# ML estimates for possibly hypothetical materials

We ran ML-r2SCAN+rVV10 on monoclinic ZnGa2As2 (Pm, #6) and found that its predicted E_g is 0.0 eV. When melt-quenched amorphous 67SiO2-26.6SrO-6.4Al2O3 (mol%) is calculated with ML-r2SCAN (remark: a learned potential made the glass), the formation energy E_f is -3.1 eV atom⁻¹.